Estimates, from a fitted model

Al0.88Ga0.12As is characterized by an ML-estimated band gap energy of 2.1 eV.
In the case of Fe2O5SrZn, the room-temperature ML-estimated band gap is 1.90 electron volts.
The ML-estimated formation enthalpy of Ba2Ce3I13 lies near -1.96 eV/atom.
Does anyone have the ML-estimated Young's modulus E of Ti3Si0.36Ge0.64C2 handy?
It's 318 GPa.
Short answer: ML-estimated mean atomic volume of PbSb2Cl12 is 30.6 Å³.
Sample: GdCu0.1Co0.9O2.968. Known ML-estimated linear thermal expansion coefficient: 7.1 ppm/K.
In ordered Zn0.5Cd1.5SeCl2 the ML-estimated thermal conductivity is 0.0116 W/(cm K) at room temperature.
Quick answer: C6Ge6In6Mg4Yb3 has a room-temperature ML-estimated atomic volume Ω of 18.9 Å³ per atom.